ML estimates (not calculations)

We ran ML-r²SCAN on cubic ScPt2 [Fd-3m, No. 227] and found that its unscreened plasma frequency is 3.94 eV. We ran ML-r²SCAN on monoclinic Cu9SiIr5Ru [P2_1/m, No. 11] and found that its unscreened plasma frequency is 3.74 eV. When tetragonal MgCoIn [P4_2/mmc, No. 131] is calculated with ML-r²SCAN, the unscreened plasma frequency is 2.15 eV. We ran ML-r²SCAN on La9Ga9Cu4Pd3Pt2 [P-6m2] and found that its unscreened plasma frequency is 2.68 eV. We ran ML-r2SCAN+rVV10 on monoclinic SrLaTe4 [C2/m, No. 12] and found that its unscreened plasma frequency is 4.14 eV. We ran ML-r²SCAN on monoclinic Ni3RhLi4 [Pm, No. 6] and found that its unscreened plasma frequency is 3.83 eV. We ran ML-r²SCAN on hexagonal La2Ni3Ga5 [P6_3/mcm, No. 193] and found that its intraband plasma energy at the r2SCAN level is 3.02 eV. We ran ML-r²SCAN on cubic MgCo2Sb [Fm-3m, No. 225] and found that its intraband plasma energy at the r2SCAN level is 4.49 eV. When orthorhombic PtGe5Zn2 [Fmm2, No. 42] is calculated with ML-r²SCAN, the unscreened plasma frequency is 3.83 eV. When monoclinic La15Zr4Ta2S30 [P2/m, No. 10] is calculated with ML-r2SCAN+rVV10, the unscreened plasma frequency is 1.08 eV. When W3MoNi4Pd4 [Pmmm] is calculated with ML-r²SCAN, the unscreened plasma frequency is 4.48 eV. When tetragonal La4Nb2VSn8Ge2Au8 [P4_2/nnm, No. 134] is calculated with ML-r²SCAN, the unscreened plasma frequency is 2.50 eV. We ran ML-r²SCAN on orthorhombic Ca7Mg4NpZn7Pt [Cmmm, No. 65] and found that its unscreened plasma frequency is 2.78 eV. We ran ML-r²SCAN on orthorhombic Cu18Ni12Ag5B2Pt3 [Pmc2_1, No. 26] and found that its unscreened plasma frequency is 3.86 eV. When monoclinic GaP4 [C2/m, No. 12] is calculated with ML-r2SCAN+rVV10, the unscreened plasma frequency is 2.08 eV. When rhombohedral Ag4SiP10 [R3m, No. 160] is calculated with ML-r²SCAN, the unscreened plasma frequency is 1.07 eV. We ran ML-r²SCAN on Ru7Nb3O20 [P21/m] and found that its unscreened plasma frequency is 0.88 eV. When orthorhombic YbPdIn2 [Cmcm, No. 63] is calculated with ML-r²SCAN, the unscreened plasma frequency is 4.05 eV. We ran ML-r2SCAN+rVV10 on monoclinic Y6TeSb5 [C2/m, No. 12] and found that its unscreened plasma frequency is 3.16 eV. We ran ML-r2SCAN+rVV10 on orthorhombic Ba3Pd2Si2 [Immm, No. 71] and found that its unscreened plasma frequency is 2.76 eV. We ran ML-r²SCAN on tetragonal Al9V6Cr5Fe18Cu12 [P-42m, No. 111] and found that its unscreened plasma frequency is 2.30 eV. We ran ML-r2SCAN+rVV10, from the Fermi surface on Cr3In2 [R-3m] and found that its mean plasma frequency is 2.43 eV. When orthorhombic Ta6W5Ir [Immm, No. 71] is calculated with ML-r2SCAN+rVV10, the unscreened plasma frequency is 5.43 eV. When trigonal Y2NBr2 [P-3m1, No. 164] is calculated with ML-r2SCAN+rVV10, the unscreened plasma frequency is 2.94 eV. When tetragonal Zr6Ti2CuAg3 [P4/mmm, No. 123] is calculated with ML-r²SCAN, the unscreened plasma frequency is 2.81 eV. When tetragonal ScZn8Ni3Ir5 [P4/mmm, No. 123] is calculated with ML-r²SCAN, the unscreened plasma frequency is 4.53 eV. We ran ML-r²SCAN on monoclinic Y8ZnCoPd [C2/m, No. 12] and found that its unscreened plasma frequency is 1.69 eV. We ran ML-r²SCAN on tetragonal TaVSn2 [I4/mmm, No. 139] and found that its unscreened plasma frequency is 2.70 eV. We ran ML-r²SCAN on monoclinic NbPd7Au2S2 [Pm, No. 6] and found that its unscreened plasma frequency is 2.86 eV. When Mg3Pd2In [P4/mmm] is calculated with ML-r²SCAN, the unscreened plasma frequency is 6.88 eV. When monoclinic Ga8Pd2Cu [C2/m, No. 12] is calculated with ML-r²SCAN, the unscreened plasma frequency is 5.75 eV. We ran ML-r2SCAN, from the Fermi surface on tetragonal Sr2SmCu3O6 [P4/nmm, No. 129] and found that its mean plasma frequency is 2.08 eV.